Values estimated by a neural network (not calculations):

Li (space group Im-3m), dilute Rh solute
functional: ML-DFT-r2SCAN
solution energy referenced to the solute's elemental chemical potential: -0.58 eV

hexagonal zirconium (space group P6_3/mmc), dilute Cr solute
functional: ML-DFT-r2SCAN
solution energy referenced to the solute's elemental chemical potential: 0.77 eV

tetragonal indium metal (space group I4/mmm), dilute Te solute
functional: ML-DFT-r2SCAN
solution energy referenced to the solute's elemental chemical potential: 0.04 eV

hexagonal aluminium (space group P6_3/mmc), dilute Mo solute
functional: ML-DFT-r2SCAN
solution energy referenced to the solute's elemental chemical potential: -0.71 eV